Surrogate-model predictions

compound, space group, system, functional, remark, result
beta-Ga2O3, C2/m, P on O's site next to Si on Ga's site, ML-estimated HSE06, shallow levels aren't counted, transition level above valence band (+7/+6) 0.08 eV
InGaZnO4, P2/m, "Li on Zn's site next to Ti on In's site, an ordered alloy", ML-predicted HSE06, -, binding energy (positive if they attract) (between neutral defects) 2.8 eV
tetragonal strontium titanium trioxide, -, nearest-neighbor Be_i–O_i pair, surrogate HSE06, -, binding energy (positive if they attract) (Be_i(+2) + O_i(-2) → Be_i–O_i(0)) 0.47 eV
wurtzite AlN, P63mc, "Be on Al's site next to interstitial vanadium (V, which isn't a vacancy)", surrogate HSE06, -, binding energy (positive if they attract) (Be_Al(-1) + vanadium_i(0) → Be_Al–vanadium_i(-1)) 0.65 eV
gallium monophosphide, -, nearest-neighbor C_Ga–P_Ga pair, ML-HSE06, -, binding energy (positive if they attract) (between neutral defects) 1.02 eV
gallium mononitride, -, nearest-neighbor Be_Ga–Cu_i pair, ML-predicted HSE06, -, binding energy (positive if they attract) (Fermi level at the valence band's top) 1.67 eV
fluorite-type calcium difluoride, Fm-3m, "antimony interstitial migration, +1 charge state", surrogate r²SCAN, -, migration barrier 1.15 eV
sinoite (disilicon dinitride oxide), -, nearest-neighbor P_N–Cu_i pair, surrogate HSE06, shallow levels aren't counted, transition level below conduction band (+2/+1) 6.09 eV
cubic yttrium sesquioxide, -, nearest-neighbor B_Y–Te_O pair, ML-predicted HSE06, shallow levels aren't counted, transition level above valence band (+4/+2) 0.99 eV
hafnium(IV) oxide, Pca21, nearest-neighbor S_O–Sn_Hf pair, ML-estimated HSE06, -, binding energy (positive if they attract) (Fermi level at the host's own trapped hole's level) 0.2 eV
low quartz (silicon(IV) oxide), -, nearest-neighbor F_O–S_O pair, ML-estimated HSE06, shallow levels aren't counted, transition level above valence band (+2/+1) 0.49 eV
elemental silicon, -, nearest-neighbor Ge_Si–Pt_Si pair, ML-HSE06, shallow levels aren't counted, transition level above valence band (+1/0) 0.34 eV